Surrogate-model predictions

- bixbyite In2O3, Ti_i with charge +2: ML-estimated HSE06 migration energy 1.52 eV
- rutile TiO2 (space group P42/mnm), Ta-on-Ti substitution directly beside the S_O substitutional defect: ML-HSE06 charge-neutral pair binding energy -0.01 eV
- diamond, W in interstitial configuration, q = +1: ML-estimated r2SCAN migration enthalpy 2.83 eV
- monoclinic HfO2 (space group P21/c), Y_Hf-V_Hf pair: ML-predicted HSE06 binding energy (positive if they attract) (between neutral defects) 0.96 eV
- 3C-SiC, S_C bound to a nearest-neighbour C vacancy [0]: estimated r2SCAN migration barrier 4.38 eV
- Si (space group Fd-3m), Cd migration by the interstitial mechanism, diamond-cubic, charge 0: ML-r2SCAN energy barrier for diffusion (excluding formation) 0.83 eV
- ZrSiO4 (space group I41/amd), Ga on Zr's site next to Si on O's site: ML-HSE06 (remark: shallow levels aren't counted) location of ε(+3/+1) above the valence band edge 2.98 eV
- cubic Y2O3 (space group Ia-3), nearest-neighbor pair of an oxygen vacancy and a selenium atom occupying an oxygen site: surrogate HSE06 (remark: shallow levels aren't counted) ε(+1/0) above the valence band maximum 4.25 eV
- β-Si3N4, Al at a site normally held by Si adjacent to substitutional Al on the Si site: ML-HSE06 (remark: shallow levels aren't counted) position of the 0/-1 level above the VBM 0.67 eV
- tetragonal SrTiO3, nearest-neighbour configuration of the F_O substitutional defect and an extra Be atom between lattice sites: ML-estimated HSE06 energy lowering upon pairing, F_O(+1) + Be_i(+2) → F_O–Be_i(+3) -0.16 eV
- GaP, Nb substituting Ga and migrating via a Ga vacancy carrying total charge -1, zinc-blende: surrogate HSE06 migration barrier 2.23 eV
- C54 TiSi2, B(Ti) diffusing via V(Ti): surrogate r2SCAN kinetic barrier to long-range diffusion 3.32 eV
- wurtzite ZnO (space group P63mc), In_Zn substitutional defect immediately neighbouring C occupying one O site: ML-predicted HSE06 binding energy (Fermi level at mid-gap) 0.23 eV
- zinc-blende ZnTe, Br_Te–V_Te pair in the -1 charge state: ML-estimated r2SCAN long-range migration barrier 2.08 eV
- CuAu-I ordered InGaAs2 (space group P-4m2), single Zn atom replacing Ga next to the Cu_Ga substitutional defect, an ordered alloy: ML-predicted HSE06 charge-neutral pair binding energy 0.1 eV
- alpha-quartz SiO2, interstitial Na next to interstitial Na: estimated HSE06 (remark: shallow levels aren't counted) transition level below conduction band (+2/0) 2.65 eV